Q: What does ML-r2SCAN give for amorphous SiO2/HfO2 with an oxide layer of Rb, at 10.9×10¹⁴ cations/cm² (remark: a learned potential made the glass; this method failed a lab check; the HfO2 is largely crystalline)?
A: The ΔV$_{th}$ is -2.192 V.

Task: estimate the ML-r2SCAN result for SiO$_2$/HfO$_2$ (amorphous, oxide dipole layer with In/Cs = 75/25) (remark: a learned potential made the glass; this method failed a lab check; the HfO2 is largely crystalline).
Answer: ΔV$_{th}$ -0.736 V

Task: estimate the ML-r2SCAN result for SiO$_2$/HfO$_2$ (amorphous, oxide dipole layer with Ge/Rb = 75/25) (remark: a learned potential made the glass; this method failed a lab check; the HfO2 is largely crystalline).
Answer: ΔV$_{th}$ -0.700 V

Task: estimate the ML-r2SCAN result for SiO$_2$/HfO$_2$ (amorphous, oxide dipole layer with La/Zr = 50/50) (remark: a learned potential made the glass; this method failed a lab check; the HfO2 is largely crystalline).
Answer: ΔV$_{th}$ -0.400 V

Q: What does ML-r2SCAN give for SiO$_2$/HfO$_2$ (amorphous, oxide dipole layer with Ta/Ba = 75/25) (remark: a learned potential made the glass; this method failed a lab check; the HfO2 is largely crystalline)?
A: The ΔV$_{th}$ is -0.550 V.

Q: What does ML-r2SCAN give for SiO$_2$/HfO$_2$ (amorphous, oxide dipole layer with U/Rb = 75/25) (remark: a learned potential made the glass; this method failed a lab check; the HfO2 is largely crystalline)?
A: The ΔV$_{th}$ is -0.574 V.

Task: estimate the ML-r2SCAN result for SiO$_2$/HfO$_2$ (amorphous, oxide dipole layer with Ag/Mg = 50/50) (remark: a learned potential made the glass; this method failed a lab check; the HfO2 is largely crystalline).
Answer: ΔV$_{th}$ -0.789 V

Task: estimate the ML-r2SCAN result for amorphous SiO2/HfO2 with an oxide layer of 75% Sr and 25% Ce (remark: a learned potential made the glass; this method failed a lab check; the HfO2 is largely crystalline).
Answer: ΔV$_{th}$ -0.912 V

Q: What does ML-r2SCAN give for amorphous SiO2/HfO2 with an oxide layer of 75% Pr and 25% Sr (remark: a learned potential made the glass; this method failed a lab check; the HfO2 is largely crystalline)?
A: The ΔV$_{th}$ is -0.798 V.

Task: estimate the ML-r2SCAN result for SiO$_2$/HfO$_2$ (amorphous, oxide dipole layer with Tb/Ta = 50/50) (remark: a learned potential made the glass; this method failed a lab check; the HfO2 is largely crystalline).
Answer: ΔV$_{th}$ -0.189 V

Task: estimate the ML-r2SCAN result for SiO$_2$/HfO$_2$ (amorphous, oxide dipole layer with Ba/Li = 75/25) (remark: a learned potential made the glass; this method failed a lab check; the HfO2 is largely crystalline).
Answer: ΔV$_{th}$ -1.304 V

Q: What does ML-r2SCAN give for SiO$_2$/HfO$_2$ (amorphous, oxide dipole layer with B/Sc = 50/50) (remark: a learned potential made the glass; this method failed a lab check; the HfO2 is largely crystalline)?
A: The ΔV$_{th}$ is -0.173 V.

Q: What does ML-r2SCAN give for a stack with Ac oxide between amorphous SiO$_2$ and amorphous HfO$_2$ at a coverage of 3.6×10¹⁴ cations/cm² (remark: a learned potential made the glass; this method failed a lab check; the HfO2 is largely crystalline)?
A: The ΔV$_{th}$ is -0.599 V.

Q: What does ML-r2SCAN give for SiO$_2$/HfO$_2$ (amorphous, oxide dipole layer with Ta/Mg = 50/50) (remark: a learned potential made the glass; this method failed a lab check; the HfO2 is largely crystalline)?
A: The ΔV$_{th}$ is -0.176 V.

Task: estimate the ML-r2SCAN result for SiO$_2$/HfO$_2$ (amorphous, oxide dipole layer with Na/Hg = 75/25) (remark: a learned potential made the glass; this method failed a lab check; the HfO2 is largely crystalline).
Answer: ΔV$_{th}$ -1.532 V

Task: estimate the ML-r2SCAN result for amorphous SiO2/HfO2 with an oxide layer of 50% C and 50% W (remark: a learned potential made the glass; this method failed a lab check; the HfO2 is largely crystalline).
Answer: ΔV$_{th}$ -0.342 V